| Formula | Symmetry | Case | Functional | Remark | Result |
|---|---|---|---|---|---|
| Ba2GeTe2S2 | P21/m | S on Ge's site, in the growth that favours it most | ML-r²SCAN+rVV10 with HSE06 band edges | further charges may be stable | formation energy with Fermi level in mid gap 2.27 eV |
| Zn2Sb10Te14Se3 | R-3m | Te on Se's site, in the growth that favours it most | ML-r²SCAN+rVV10 with HSE06 band edges | further charges may be stable | formation energy with Fermi level in mid gap 0.01 eV |
| ordered GaSb0.25As0.75 | P-43m | hydrogen at an interstitial site | an ML model of the study of a defect (r²SCAN+rVV10, against HSE06's band edges) | further charges may be stable | defect's formation energy in mid-gap, under the growth that favours it 1.95 eV |
| MgCu2SiSe3S | Cm | hydrogen at an interstitial site, growth conditions giving the lowest defect formation energy | ML-r²SCAN with HSE06 band edges | further charges may be stable | formation energy with Fermi level in mid gap 1.80 eV |
| UCuNaS3 | P321 | sodium-on-copper antisite, growth conditions giving the lowest defect formation energy | ML-r²SCAN+rVV10 with HSE06 band edges | further charges may be stable | formation energy with Fermi level in mid gap 0.98 eV |
| Ag6Al2Ca2NF13 | Fd-3m | vacancy on the calcium sublattice, growth conditions giving the lowest defect formation energy | ML-r²SCAN with HSE06 band edges | further charges may be stable | formation energy with Fermi level in mid gap 1.50 eV |
| BiRhSe | P213 | As on Se's site, in the growth that favours it most | ML-r²SCAN with HSE06 band edges | further charges may be stable | formation energy with Fermi level in mid gap 0.64 eV |
| Bi6CaSr2Te4S8 | R-3m | silver at an interstitial site | an ML model of the study of a defect (r²SCAN, against HSE06's band edges) | further charges may be stable | defect's formation energy in mid-gap, under the growth that favours it 0.23 eV |